At the ML-r2SCAN+rVV10 level, the FePS3 homobilayer (remark: this method failed a lab check) shows a work of separation of 0.27 J/m².
According to ML-r2SCAN+rVV10, the NbTiS4 homobilayer (remark: this method failed a lab check) has a work of separation of 0.35 J/m².
According to ML-r2SCAN+rVV10, bilayer CaCl2 (remark: this method failed a lab check) has a work of separation of 0.19 J/m².
At the ML-r2SCAN+rVV10 level, the MgCl2 homobilayer (remark: this method failed a lab check) shows a work of separation of 0.17 J/m².
According to ML-r2SCAN+rVV10, bilayer ZrTeSe (remark: this method failed a lab check) has a work of separation of 0.29 J/m².
At the ML-r2SCAN+rVV10 level, the WAg2Se4 homobilayer (remark: this method failed a lab check) shows a work of separation of 0.28 J/m².
At the ML-r2SCAN+rVV10 level, bilayer TaSe2Br2 (remark: this method failed a lab check) shows a work of separation of 0.23 J/m².
At the ML-r2SCAN+rVV10 level, the InS homobilayer (remark: this method failed a lab check) shows a work of separation of 0.24 J/m².
At the ML-r2SCAN+rVV10 level, bilayer SiTe2 (remark: this method failed a lab check) shows a work of separation of 0.30 J/m².
At the ML-r2SCAN+rVV10 level, the Nb2CuTe4 homobilayer (remark: this method failed a lab check) shows a work of separation of 0.41 J/m².
At the ML-r2SCAN+rVV10 level, the Pd2SbTe2 homobilayer (remark: this method failed a lab check) shows a work of separation of 0.59 J/m².
According to ML-r2SCAN+rVV10, the FeC2N2Te2 homobilayer (remark: this method failed a lab check) has a work of separation of 0.25 J/m².